Estimated by a model fitted to DFT

crystal	method	remark	work of separation [J/m²]
FeAl₃Si₂(001) on top of Pd(100)	ML-estimated r2SCAN+rVV10	-	4.9
P4/mmm BaNb7O9(001) on Fm-3m LaSe(100)	ML-estimated r2SCAN+rVV10	-	2.36
P6/mmm CoSn(20-21) on P6/mmm AlB2(10-11)	ML-estimated r2SCAN+rVV10	-	2.34
P-4m2 Ga2AsP(100) [zincblende (110)] on Cmcm Sr3Sn2O7(100)	ML-estimated r2SCAN+rVV10	-	0.6
In(110) on top of RbCl(100)	ML-estimated r2SCAN+rVV10	this method failed a lab check: work of separation	0.25
cubic CdS(110) on top of Cu₂CdGeTe₄(110)	ML-estimated r2SCAN+rVV10	-	0.69
TiSi₂(010) [Fddd] on top of LaSeF(10-10)	ML-estimated r2SCAN+rVV10	this method failed a lab check: work of separation	0.89
Nb(110) on top of TiB₂(10-12)	ML-estimated r2SCAN+rVV10	-	5.1
tetragonal PbTiO₃(100) on top of BaZnF₄(010)	ML-estimated r2SCAN+rVV10	-	1.08
Au(100) on top of NaScO₂(10-14)	ML-estimated r2SCAN+rVV10	this method failed a lab check: work of separation	0.74
TaSi₂(0001) on top of PdGe(101)	ML-estimated r2SCAN+rVV10	-	3.11
BaNiF₆(11-20) on top of MgH₂(100)	ML-estimated r2SCAN+rVV10	-	1.22
ScGe(010) on top of Bi₂Se₃O₁₀(100)	ML-estimated r2SCAN+rVV10	this method failed a lab check: work of separation	2.3
MnAl(001) on top of Zr₅Al₃C(0001)	ML-estimated r2SCAN+rVV10	-	3.51
Cu(110) on top of ferroelectric orthorhombic ZrO₂(110)	ML-estimated r2SCAN+rVV10	this method failed a lab check: work of separation	1.87
Pt₃Si(11-1) on top of TaSi₂(0001)	ML-estimated r2SCAN+rVV10	-	3.95